# Values estimated by a neural network for real and hypothetical materials (not calculations)

Within ML-r²SCAN+rVV10 with HSE06 band edges, rock-salt NbN (100) on InSe (0001) (P6̄m2) (remark: this method failed a lab check) is found to have a hole barrier height of 1.19 eV.
Pm-3m LuMg(110) on R-3m RbErO2(10-14) was studied in ML-r²SCAN+rVV10 with HSE06 band edges (remark: this method failed a lab check; 4f levels left out), where its hole barrier height equals 4.49 eV.
body-centered cubic Mo (100) on tetragonal AgYTe₂ (001) was studied in ML-r²SCAN+rVV10 with HSE06 band edges (remark: this method failed a lab check), where its hole barrier height equals 0.96 eV.
Within ML-r²SCAN+rVV10 with HSE06 band edges, face-centered cubic Pt (100) on rhombohedral Sb₂TeSe₂ (0001) (remark: this method failed a lab check) is found to have a hole barrier height of 0.47 eV.
Within ML-r²SCAN+rVV10 with HSE06 band edges, monoclinic Pt₅Se₄ (001) on zircon-type YVO₄ (110) (remark: this method failed a lab check) is found to have a hole barrier height of 3.65 eV.
fcc Cu (111) on trigonal Ag₂BaS₂ (0001) was studied in ML-r²SCAN+rVV10 with HSE06 band edges (remark: this method failed a lab check), where its hole barrier height equals 1.36 eV.
tetragonal PaAs₂ (001) on tetragonal ZnGa₂Se₄ (100) was studied in ML-r²SCAN+rVV10 with HSE06 band edges (remark: this method failed a lab check), where its hole barrier height equals 1.45 eV.
tetragonal HfSiS (001) on cubic K₂Se (111) was studied in ML-r²SCAN+rVV10 with HSE06 band edges (remark: this method failed a lab check), where its hole barrier height equals 0.30 eV.